Values estimated by a neural network for possibly hypothetical materials.

Compound  Symmetry  Method  Widest phonon gap [cm-1]
GaAu  P63/mmc, no. 194  ML-r2SCAN  13
CuZn2O3  Immm, no. 71  ML-r²SCAN+U  0
InTe6Br3  R-3c, no. 167  ML-r²SCAN+rVV10  8
Ca2AlAsO6  R3  ML-r²SCAN+U  29